Output of a DFT surrogate

With ML-r2SCAN+rVV10, we obtain for Os(0001) on Al-terminated V2AlC(0001) (remark: this method failed a lab check) an ideal work of separation of 4.85 J/m^2.
With ML-r²SCAN, we obtain for CaScSn6 intermetallic (P4/mmm, no. 123) a formation enthalpy of -0.31 eV/atom.